Q: What does ML-hybrid DFT (HSE06) give for glassy Ge–As–Te–Se (13 at.% Ge, 15 at.% As, 56 at.% Te and 16 at.% Se) (remark: a learned potential made the glass)?
A: The estimated gap without tail states is 1.5 eV.

Task: estimate the ML-r²SCAN+D3 result for glassy Si–As–Te–Se (9 at.% Si, 27 at.% As, 51 at.% Te and 13 at.% Se) (remark: a learned potential made the glass).
Answer: estimated gap without tail states 1.2 eV